* cesium plutonium selenide (CsPuSe2) in R-3m, #166: ML-r2SCAN+rVV10 mdh* 1.71 m₀
* Cs5NaCdTe6Pd2 in Imm2, #44: ML-r2SCAN+rVV10 mdh* 2.48 m₀
* Zr5Hf9Ge2O32 in P-42m, #111: ML-r2SCAN mdh* 6.8 m₀
* potassium aluminum fluoride (KAlF7) in Pnma, #62: ML-r2SCAN mdh* 14.6 m₀
* LiRbCsPO4 in Pnma, #62: ML-r2SCAN mdh* 10.6 m₀
* K4Ru2SBr10 in I4/mmm: ML-r2SCAN+rVV10 mdh* 5.4 m₀
* C16H28S10NiO10 in P-1, #2: ML-r2SCAN+rVV10 mdh* 6.5 m₀
* Ge2OCl5 in C2/m, #12: ML-r2SCAN mdh* 7.2 m₀
* AlAgH4C8Br9Cl in C2/c: ML-r2SCAN+rVV10 mdh* 6.0 m₀
* Cd2NiCl6 in C2/m: ML-r2SCAN+U+rVV10 mdh* 4.8 m₀
* Ba2CrTaO6 in Fm-3m: ML-r2SCAN+U mdh* 5.4 m₀
* yttrium cobalt selenide (Y2Co2Se5) in Imm2, #44: ML-r2SCAN+rVV10 mdh* 2.65 m₀
* Ta3O10P in P-4m2, #115: ML-r2SCAN+rVV10 mdh* 5.0 m₀
* thallium manganese chloride (Tl6MnCl8) in Fm-3m, #225: ML-r2SCAN+rVV10 mdh* 1.61 m₀
* copper plutonium fluoride (Cu2PuF8) in C2, #5: ML-r2SCAN mdh* 12.2 m₀
* MnScSbO6 in P21, #4: ML-r2SCAN+U mdh* 3.30 m₀
* Ca4Bi2Te2Mo3O20 in P-1, #2: ML-r2SCAN mdh* 7.0 m₀
* KNaZn2(BO3)2 in C2/m: ML-r2SCAN mdh* 6.6 m₀
* sodium tin selenide (Na4SnSe4) in P-421c, #114: ML-r2SCAN mdh* 2.16 m₀
* BeBPSO8 in P2: ML-r2SCAN mdh* 10.0 m₀
* Y2O2Se (yttrium oxyselenide) in P63/mmc, #194: ML-r2SCAN mdh* 2.16 m₀
* Li2YSbSe4 in P2/m: ML-r2SCAN+rVV10 mdh* 0.84 m₀
* YLi5Po4 in Immm, #71: ML-r2SCAN mdh* 0.68 m₀
* ReHI6 in P-1: ML-r2SCAN+rVV10 mdh* 2.40 m₀
* SrAl3Ag3Se5S3 in P-1: ML-r2SCAN+rVV10 mdh* 1.92 m₀
* Cd2ZnBeS4 in Pc: ML-r2SCAN mdh* 1.61 m₀
* Li3PO2S2 in P3m1: ML-r2SCAN mdh* 2.79 m₀
* ZnBiIO6 in P-1, #2: ML-r2SCAN mdh* 2.29 m₀
* RaVP2O8 in C2/m, #12: ML-r2SCAN+U mdh* 9.1 m₀
* MoTbO4F in P21/c, #14: ML-r2SCAN mdh* 5.7 m₀
* Eu3Mn2Al4Cd3I28 in P-1: ML-r2SCAN+U+rVV10 mdh* 12.9 m₀
* cobalt copper tin fluoride (Co3Cu2SnF9) in P-31m, #162: ML-r2SCAN+U mdh* 18.2 m₀